Within ML-r2SCAN+rVV10, monolayer ZrSe3 on Ag(111) is found to have an unrelaxed work of separation W_sep of 1.15 J m-2. Within ML-r2SCAN+rVV10, Zr (0001)/monolayer WSSe (Se side down) is found to have an unrelaxed work of separation W_sep of 1.70 J m-2. Within ML-r2SCAN+rVV10, Bi (0001)/monolayer phosphorene is found to have an unrelaxed work of separation W_sep of 0.36 J m-2. monolayer ZrNCl on Fe(100) was studied in ML-r2SCAN+rVV10, where its unrelaxed work of separation W_sep equals 0.69 J m-2. Within ML-r2SCAN+rVV10, NbN (100)/monolayer h-BN is found to have an unrelaxed work of separation W_sep of 0.54 J m-2. Within ML-r2SCAN+rVV10, ZrC (100)/monolayer GaTe is found to have an unrelaxed work of separation W_sep of 0.44 J m-2. Within ML-r2SCAN+rVV10, monolayer SnO on NiAl(110) is found to have an unrelaxed work of separation W_sep of 1.15 J m-2. Within ML-r2SCAN+rVV10, monolayer ZrSe2 on PtTe is found to have an unrelaxed work of separation W_sep of 0.30 J m-2. Within ML-r2SCAN+rVV10, Ta (110)/monolayer WS2 is found to have an unrelaxed work of separation W_sep of 1.81 J m-2. Within ML-r2SCAN+rVV10, Cu (111)/monolayer MoS2 is found to have an unrelaxed work of separation W_sep of 1.00 J m-2. Within ML-r2SCAN+rVV10, Fe (110)/monolayer InSe is found to have an unrelaxed work of separation W_sep of 2.31 J m-2. Ir (111)/monolayer InSe was studied in ML-r2SCAN+rVV10, where its unrelaxed work of separation W_sep equals 0.91 J m-2. Within ML-r2SCAN+rVV10, Ga (010)/monolayer MoS2 is found to have an unrelaxed work of separation W_sep of 0.53 J m-2. Within ML-r2SCAN+rVV10, TiC (100)/monolayer SnSe2 is found to have an unrelaxed work of separation W_sep of 0.62 J m-2. Sb (01-12)/monolayer PtTe2 was studied in ML-r2SCAN+rVV10, where its unrelaxed work of separation W_sep equals 0.41 J m-2. Within ML-r2SCAN+rVV10, Sb (01-12)/monolayer GaTe is found to have an unrelaxed work of separation W_sep of 0.29 J m-2. Within ML-r2SCAN+rVV10, PtTe/monolayer PtSe2 is found to have an unrelaxed work of separation W_sep of 0.35 J m-2. Within ML-r2SCAN+rVV10, TiS2/monolayer SnO is found to have an unrelaxed work of separation W_sep of 0.25 J m-2. monolayer GeSe on Ru(11-20) was studied in ML-r2SCAN+rVV10, where its unrelaxed work of separation W_sep equals 5.01 J m-2. Within ML-r2SCAN+rVV10, Ca2N/monolayer MoSe2 is found to have an unrelaxed work of separation W_sep of 1.55 J m-2. Within ML-r2SCAN+rVV10, ZrTe2/monolayer BiOCl is found to have an unrelaxed work of separation W_sep of 0.21 J m-2. monolayer MoTe2 on Bi(01-12) was studied in ML-r2SCAN+rVV10, where its unrelaxed work of separation W_sep equals 0.36 J m-2. RuO2 (110)/monolayer MoS2 was studied in ML-r2SCAN+rVV10, where its unrelaxed work of separation W_sep equals 0.41 J m-2. Pd (100)/monolayer Bi2Se3 was studied in ML-r2SCAN+rVV10, where its unrelaxed work of separation W_sep equals 2.35 J m-2.